Approximate values from a learned model (not simulated directly)

When the (111) surface of Cu2Mg(PO4)2 (P21/c) is calculated with ML-r²SCAN+U, the VBM depth below vacuum is 7.28 eV.

We ran ML-r2SCAN on the (110) surface of K2MgZrTe4 (I-42m) and found that its VBM depth below vacuum is 3.85 eV.

When the (0 0 1) surface plane of Cs$_2$NaSe$_4$Te$_2$Tl$_3$ (P2$_1$/m) is calculated with ML-r²SCAN+rVV10, the VBM depth below vacuum is 3.91 eV.

We ran ML-r2SCAN on the (10$\bar{1}$4) surface plane of BaBr$_3$Rb (R$\bar{3}$) and found that its VBM depth below vacuum is 6.52 eV.

We ran ML-r2SCAN on the (11-21) surface of B11C12N9 (P-6m2) and found that its VBM depth below vacuum is 4.93 eV.

When the (100) surface of BaMg3HgTe5 (P213) is calculated with ML-r²SCAN+rVV10, the VBM depth below vacuum is 5.55 eV.

When the (3 0 1) surface plane of strontium orthosilicate (Sr$_2$SiO$_4$) (I4/mmm) is calculated with ML-r²SCAN+U, the VBM depth below vacuum is 4.73 eV.

We ran ML-r2SCAN on the (0001) surface plane of Ca$_3$Mg$_2$O$_2$P$_2$ (R$\bar{3}$m) and found that its VBM depth below vacuum is 3.50 eV.

When the (010) surface of Ba3Ti2O7 (Fmm2) is calculated with ML-r2SCAN, the VBM depth below vacuum is 3.23 eV.

We ran ML-r2SCAN on the (11$\bar{2}$0) surface plane of ordered MgTe$_{0.5}$S$_{0.5}$ (R3m) and found that its VBM depth below vacuum is 5.77 eV.

When the (1 1 $\bar{1}$) surface plane of Mg$_2$O$_7$SrTi$_2$ (Fmm2) is calculated with ML-r2SCAN, the VBM depth below vacuum is 5.74 eV.

When the (0 1 0) surface plane of CoO$_5$Sr$_2$Y (Cc) is calculated with ML-r2SCAN, the VBM depth below vacuum is 3.95 eV.

When the (1 0 0) surface plane of F$_2$KNbO$_2$ (Cmmm) is calculated with ML-r2SCAN, the VBM depth below vacuum is 4.88 eV.

We ran ML-r2SCAN on the (1 0 1) surface plane of Cr$_2$F$_{10}$Xe (P$\bar{1}$) and found that its VBM depth below vacuum is 8.09 eV.

We ran ML-r²SCAN+rVV10 on the (0 0 1) surface plane of ordered In$_{0.2}$Ga$_{0.8}$As (P2$_1$) and found that its VBM depth below vacuum is 5.18 eV.

We ran ML-r2SCAN on the (1 0 $\bar{1}$) surface plane of Mg$_2$NbO$_6$Y (P2$_1$/c) and found that its VBM depth below vacuum is 6.33 eV.

We ran ML-r2SCAN on the (1 1 1) surface plane of Ge$_2$Ir$_2$La$_5$Lu$_2$O$_{19}$ (P2$_1$/c) and found that its VBM depth below vacuum is 4.98 eV.

We ran ML-r2SCAN on the (2 1 0) surface plane of Se$_5$Sr$_3$Zr (Pnma) and found that its VBM depth below vacuum is 4.79 eV.

When the (3 1 $\bar{2}$) surface plane of Dy$_4$S$_4$Se$_3$ (C2/m) is calculated with ML-r2SCAN (remark: 4f levels left out), the VBM depth below vacuum is 5.63 eV.

When the (1 2 1) surface plane of GeSi$_2$Te$_5$ (P$\bar{1}$) is calculated with ML-r²SCAN+rVV10, the VBM depth below vacuum is 5.22 eV.

When the (001) surface of Sc12ZnCu3As6O31 (P-1) is calculated with ML-r2SCAN, the VBM depth below vacuum is 5.76 eV.

We ran ML-r2SCAN on the (1 1 $\bar{1}$) surface plane of aluminum niobate (AlNbO$_4$) (P2/c) and found that its VBM depth below vacuum is 7.55 eV.

When the (001) surface of SbAuO2 (P21/m) is calculated with ML-r2SCAN, the VBM depth below vacuum is 5.07 eV.

When the (0 0 1) surface plane of Be$_2$CsScSe$_2$Te$_2$ (Cmcm) is calculated with ML-r²SCAN+rVV10, the VBM depth below vacuum is 3.07 eV.